Estimated by a model fitted to DFT

{"formula": "hexagonal MoSe2 (0001)/rhombohedral CuAlO2 (11-20)", "xc": "ML-predicted r2SCAN+rVV10", "work of separation [J m⁻²]": 0.5}